A fitted model's guesses for materials that may not exist (not first-principles results)

ML-r²SCAN+rVV10 run on orthorhombic Bi1 I4 In2 Na1 in #33 finished: predicted least direct gap with spin-orbit coupling = 1.02 eV